Surrogate-model predictions

Within ML-predicted HSE06, C on Si's site next to Te on Si's site in 4H-SiC is found to have a charge-conserving binding energy for C_Si(0) + Te_Si(+2) → C_Si–Te_Si(+2) of 0.18 eV.
I on O's site next to interstitial Cr in monoclinic Ga2O3 was studied in ML-estimated HSE06, where its stabilization energy of the pair in I_O(+1) + Cr_i(0) → I_O–Cr_i(+1) equals 0.22 eV.
Within ML-predicted HSE06, Hf on In's site next to Ta on Zn's site in InGaZnO4 (P2/m) (an ordered alloy) is found to have a binding energy of the +2 complex of -0.08 eV.
Within ML-predicted HSE06, a nearest-neighbor pair of Li in place of one Al atom and a Ge_Al substitution in α-Al2O3 (R-3c) is found to have a binding energy of the complex formed via Ge_Al(+1) + Li_Al(-2) → Ge_Al–Li_Al(-1) of 1.18 eV.